All results below come from a machine-learned surrogate that estimates what the named method would give; none is a calculation or measurement. Some random noise has been added.

Estimated binding energy of the complex for neutral defects (positive means attraction) for In on Si's site next to interstitial Sc in diamond cubic Si (Fd-3m) (surrogate HSE06): 1.81 eV.
This section concerns interstitial zinc attached to the dopant-decorated vacancy B2V in Ge, whose neutral-interstitial binding energy in surrogate HSE06 is 4.38 eV.
Note that the surrogate HSE06 attachment energy (one extra neutral interstitial joining a neutral cluster, positive if bound) for a single iron interstitial added to a vacancy whose nearest neighbours include four C in diamond cubic silicon is 1.6 eV.
The short answer is that the surrogate HSE06 binding energy (positive if they attract) (between neutral defects) for a Zr–C defect pair (ZrGe–CGe) in zinc-blende SiGe (ordered alloy phase) is 0.7 eV.
For the interstitial trapping energy of interstitial titanium trapped by the vacancy-dopant cluster Sn4V in diamond-cubic Ge (Fd-3m) (remark: all defects neutral), surrogate HSE06 yields 1.9 eV.
Surrogate HSE06 puts the pair binding energy (energy released on pairing) for neutral pair from neutral constituents for the Sr(Ge)–W(Si) pair in zinc-blende SiGe (long-range-ordered alloy) at 2.42 eV.
Surrogate HSE06 puts the Eb for neutral pair from neutral constituents (positive if bound) for the S–Ni complex (S(i)–Ni(Si)) in zinc-blende Si0.5Ge0.5 (compositionally ordered alloy) at 1.3 eV.
In the case of Fe on Ge's site next to interstitial S in diamond-cubic Ge (Fd-3m), the binding energy (positive if they attract) (between neutral defects) from surrogate HSE06 is about 1.2 eV.
The association energy for neutral pair from neutral constituents (isolated defects minus complex) for the complex formed by a bismuth substitutional and a ruthenium substitutional in Si, according to surrogate HSE06, is 1.4 eV.
For substitutional C paired with substitutional Ni (CGe–NiGe) in diamond-cubic germanium, the binding energy of the complex for neutral pair from neutral constituents (positive if bound) at the surrogate HSE06 level of theory is 0.3 eV.
For the V_Ge–Hfᵢ pair in zinc-blende SiGe (F-43m, alloy with ordered site occupancy), we find the surrogate HSE06 binding energy Eb (> 0 is attractive) for neutral pair from neutral constituents to be 2.7 eV.
